Q: What does ML-r²SCAN shifted to the HSE06 gap give for KO6SbW in Ima2?
A: The Abbe number is 25.8.